Near room temperature, the ML-estimated fundamental band gap of K₂Ge(AsS₃)₂ is 2.28 eV. The tabulated ML-estimated band gap of CsAg₅S₃ is 1.10 eV.